# Approximate values from a learned model

| Crystal | Symmetry | Theory | Result |
|---|---|---|---|
| Na3Li3Y3H2I13 | P2/m, monoclinic | ML-r2SCAN+rVV10 | conduction-band effective mass 1.69 mₑ |
| FeNi | P4/mmm, tetragonal | ML-GGA-PBEsol | electrical resistivity at 300 K 2.44 μΩ-cm |